Machine-learning estimates, not calculations

[ML-estimated r2SCAN+rVV10] BaPd (010) deposited on Ga (100): work of separation = 1.27 J/m²
[ML-estimated r2SCAN+rVV10] P21/c HfO2(10-1) on I-4 ZnGa2S4(100): work of separation = 0.46 J/m²
[ML-estimated r2SCAN+rVV10] Pd7Se4 (100) deposited on Ag (111): work of separation = 1.86 J/m²
[ML-estimated r2SCAN+rVV10] cubic TaN (100) deposited on BaS (100) (remark: this method failed a lab check: work of separation): work of separation = 0.95 J/m²
[ML-estimated r2SCAN+rVV10] Ho (0001) deposited on ZrIr3 (111): work of separation = 4.08 J/m²
[ML-estimated r2SCAN+rVV10] P-6m2 ZrTe(10-11) on Cmc21 K2Se3(100) (remark: this method failed a lab check: work of separation): work of separation = 2.56 J/m²
[ML-estimated r2SCAN+rVV10] Mo3Al2C (110) deposited on Ca (110): work of separation = 2.48 J/m²
[ML-estimated r2SCAN+rVV10] Sn (100) deposited on CoAl2O4 (110) (remark: this method failed a lab check: work of separation): work of separation = 0.88 J/m²
[ML-estimated r2SCAN+rVV10] InGaP2 (100) [zincblende (110)] deposited on Si3Ge (112) [diamond structure (110)]: work of separation = 2.65 J/m²
[ML-estimated r2SCAN+rVV10] Im-3m Li(110) on Pnma PdGe(101): work of separation = 2.16 J/m²
[ML-estimated r2SCAN+rVV10] Pmmn Cu3Al(021) on P-3m1 ZrTe2(0001): work of separation = 0.8 J/m²
[ML-estimated r2SCAN+rVV10] Bi3Se4 (0001) deposited on Au2O3 (110) (remark: this method failed a lab check: work of separation): work of separation = 1.65 J/m²
[ML-estimated r2SCAN+rVV10] TaSb2 (20-1) deposited on HoAs (100): work of separation = 0.82 J/m²
[ML-estimated r2SCAN+rVV10] F-43m BAs(110) on Fm-3m PbTe(110): work of separation = 0.87 J/m²
[ML-estimated r2SCAN+rVV10] PbI2 (0001) [4H polytype] deposited on Na2S (111): work of separation = 0.24 J/m²
[ML-estimated r2SCAN+rVV10] CuCl (110) deposited on RuP2 (010): work of separation = 1.41 J/m²
[ML-estimated r2SCAN+rVV10] Sb2Te (0001) deposited on Cu2WS4 (001) (remark: this method failed a lab check: work of separation): work of separation = 0.28 J/m²
[ML-estimated r2SCAN+rVV10] P-3m1 Sc2C(01-11) on P63/mmc Ti2GaN(0001): work of separation = 3.38 J/m²
[ML-estimated r2SCAN+rVV10] BaPd (111) deposited on Pd (110): work of separation = 2.84 J/m²
[ML-estimated r2SCAN+rVV10] Pa-3 ZnSe2(100) on F-43m CdTe(100): work of separation = 0.49 J/m²
[ML-estimated r2SCAN+rVV10] HfSi2 (010) deposited on LaAsTe (001) (remark: this method failed a lab check: work of separation): work of separation = 1.57 J/m²
[ML-estimated r2SCAN+rVV10] Na2O (111) deposited on InGaO3 (0001): work of separation = 0.89 J/m²
[ML-estimated r2SCAN+rVV10] Pt (001) deposited on CaTiO3 (100) (orthorhombic perovskite structure) (remark: this method failed a lab check: a work of adhesion's change between two substrates): work of separation = 1.11 J/m²
[ML-estimated r2SCAN+rVV10] NiSb2 (010) deposited on YPt2 (110): work of separation = 2.38 J/m²
[ML-estimated r2SCAN+rVV10] TaB2 (10-11) deposited on rhombohedral Ga2O3 (0001) (remark: this method failed a lab check: work of separation): work of separation = 1.31 J/m²
[ML-estimated r2SCAN+rVV10] Fm-3m Th(100) on Pm-3m YMg(100): work of separation = 1.78 J/m²
[ML-estimated r2SCAN+rVV10] Sr(001) on Al-ended V2AlC(0001) (211 MAX structure) (remark: this method has passed no lab check, and failed one on pairs that react): work of separation = 1.41 J/m²
[ML-estimated r2SCAN+rVV10] Fm-3m YH2(111) on Pbam Ca2SnO4(010) (remark: this method failed a lab check: work of separation): work of separation = 2.33 J/m²
[ML-estimated r2SCAN+rVV10] Pt2Si (101) deposited on HfMo2 (111): work of separation = 4.16 J/m²
[ML-estimated r2SCAN+rVV10] Imm2 Cu2GeTe3(010) on I4/mmm Na2HgO2(110) (remark: this method failed a lab check: work of separation): work of separation = 0.39 J/m²
[ML-estimated r2SCAN+rVV10] Pnma PtSi(101) on F-43m GaAs(110) (remark: this method failed a lab check: work of separation): work of separation = 1.41 J/m²
[ML-estimated r2SCAN+rVV10] NbTe2 (20-1) deposited on TaB (010): work of separation = 2.49 J/m²